Machine-learning estimates, not calculations

## bulk hexagonal BN, nearest-neighbor pair of a Fe_i interstitial and a N_B substitution
ML-estimated HSE06 results
remark: shallow levels aren't counted
transition level above valence band (0/-1): 4.96 eV

## monoclinic HfO2 [P21/c], Nb_Hf-Zr_Hf complex
ML-HSE06 results
remark: shallow levels aren't counted
ε(+1/0) − E_V: 3.75 eV

## zinc-blende AlAs, Lu interstitial in charge state +3
ML-estimated r2SCAN results
migration enthalpy: 1.61 eV

## α-Al2O3 [R-3c], Ga_O-N_O complex
surrogate HSE06 results
remark: shallow levels aren't counted
energy of the +1/0 transition above the valence band top: 3.49 eV

## HfZrO4 [Pc], W substituting for Hf paired with a V_Hf vacancy, an ordered alloy
estimated HSE06 results
energy released by the reaction W_Hf(-4) + v_Hf(-4) → W_Hf–v_Hf(-8): -1.42 eV

## 4H-SiC, substitutional Bi on the Si site immediately neighbouring an extra Mn atom between lattice sites
surrogate HSE06 results
complex binding energy for total charge +2: -0.22 eV

## fluorite CaF2, Si_Ca-Ni_i pair
ML-HSE06 results
pair binding energy for a Fermi level at mid-gap: 0.85 eV

## InGaZnO4 [P2/m], S_O-N_i complex, an ordered alloy
ML-predicted HSE06 results
energy gain upon S_O(0) + N_i(-1) → S_O–N_i(-1): 0.05 eV

## wurtzite ZnO, one In atom in place of a host Zn atom and Zr substituting for Zn on neighbouring sites
estimated HSE06 results
pair binding energy for a Fermi level at mid-gap: -0.88 eV

## rhombohedral LaAlO3, F_O-Mn_Al pair
estimated HSE06 results
remark: shallow levels aren't counted
energy of the +1/0 transition above the valence band top: 2.48 eV

## rock-salt TiN, Al_N–V_N pair
ML-r2SCAN results
migration barrier: 3.79 eV

## zinc-blende GaAs, substitutional Na on the Ga site and the Li interstitial on neighbouring sites
ML-predicted HSE06 results
neutral binding energy: 1.82 eV

## diamond cubic Si [Fd-3m], Sb on Si's site next to interstitial vanadium (V, which isn't a vacancy)
ML-estimated HSE06 results
complex binding energy for (Sb_{Si}–vanadium_{i})^2+ from Sb_{Si}^+ + vanadium_{i}^+ (positive = bound): -0.2 eV

## wurtzite GaN, Ta_Ga-Be_i complex
ML-estimated HSE06 results
remark: shallow levels aren't counted
E(+2/+1) − E_VBM: 2.94 eV

## C54 TiSi2, Mg(Ti) diffusing via V(Ti)
estimated r2SCAN results
migration barrier: 3.93 eV

## tungstenite (tungsten disulfide) [P63/mmc], Si substituting for W next to vanadium in an interstitial position
ML-estimated HSE results
binding energy (positive if they attract) (Si_W(-2) + vanadium_i(+1) → Si_W–vanadium_i(-1)): 1.74 eV

## zinc-blende ZnSe, complex of the Se vacancy and Si occupying one Zn site at nearest-neighbour separation
ML-estimated HSE06 results
remark: shallow levels aren't counted
E(+2/0) − E_VBM: 1.46 eV

## CdTe [F-43m], S(i) [0], zinc-blende
surrogate r2SCAN results
kinetic barrier to long-range diffusion: 0.56 eV

## rutile GeO2 [P42/mnm], nearest-neighbour configuration of the Be-on-Ge substitution and one Y atom in place of a host Ge atom
ML-HSE06 results
binding energy for Be_Ge(0) + Y_Ge(0) → Be_Ge–Y_Ge(0): 1.73 eV

## wurtzite AlN, single Fe atom replacing Al directly beside one C atom in place of a host Al atom
ML-HSE06 results
fixed-charge binding energy for C_Al(-3) + Fe_Al(-1) → C_Al–Fe_Al(-4): -0.22 eV

## diamond (C), Sb on the C sublattice immediately neighbouring substitutional Mg on the C site
surrogate HSE06 results
remark: shallow levels aren't counted
transition level above valence band (+1/0): 3.18 eV

## zircon-type ZrSiO4, C-on-Si substitution and Y on the Si sublattice side by side
ML-HSE06 results
energy lowering upon pairing, C_Si(+1) + Y_Si(0) → C_Si–Y_Si(+1): 1.16 eV

## Si2N2O [Cmc21], C substituting for Si adjacent to Cl at an interstitial site
surrogate HSE06 results
binding energy, neutral complex from neutral partners: 1.44 eV

## zinc-blende InP, complex of lanthanum substituting for indium and substitutional oxygen on the phosphorus sublattice
ML-HSE06 results
binding energy (Fermi level at the conduction band's bottom): 0.73 eV